Predictions of a model fitted to DFT for possibly hypothetical materials:

Calculations on the Si0.8125Ge0.0625Sn0.125/SiGe (Ge content 84.375%) interface, strained to Ge (001) with ML-HSE06+SOC (remark: this method failed a lab check) yield a band offset VBM(first layer) − VBM(second layer) of -0.28 eV.

Calculations on a Pd(111)/Hf-terminated SrHfO3(101) (orthorhombic perovskite type) stack with ML-r2SCAN+rVV10 with HSE06 band edges yield a Schottky barrier to the conduction band of 3.32 eV.

Calculations on Sr2GeO3 in P3 with ML-r2SCANh (remark: without LO-TO splitting) yield a maximum zone-center phonon frequency (no LO-TO splitting) of 705 cm-1.

With ML-r2SCAN, we obtain for Fe18U6CaSi8C2 in No. 64 a shear elastic modulus of 69 GPa.

Calculations on Zr2BrCl3 in P-6m2 with ML-r2SCAN+rVV10 yield an effective mass of a hole (m*h) of 0.58 m_e.

Calculations on melt-quenched amorphous Ge–Sb–Te–Se (19 at.% Ge, 20 at.% Sb, 6 at.% Te and 55 at.% Se) with ML-r2SCAN+rVV10 (remark: a learned potential made the glass) yield a modulus of elasticity in tension of 19.0 GPa.

Calculations on diamond(001) contacted by CoAl with ML-r2SCAN yield a specific interface energy γi of 4.06 J m-2.

With ML-r2SCAN, we obtain for GePd6As2 in No. 123 an intraband plasma frequency of 4.44 eV.

Calculations on an In4Y9C6(10-12) slab in No. 194 with ML-r2SCAN yield a vacuum work function of 3.03 eV.

With an ML model of an optimally tuned hybrid with spin-orbit coupling, we obtain for RaO in No. 131 a predicted electronic band gap of 2.96 eV.

Calculations on a Pt3Sn(111)/HfSi2(111) (C49 type) stack with ML-r2SCAN+rVV10 (remark: this method failed a lab check) yield a work of separation of 3.16 J m-2.

With ML-r2SCAN+rVV10, we obtain for Sr4AsPH3C2Cl5 in P-1 an effective mass of a hole (m*h) of 4.3 m_e.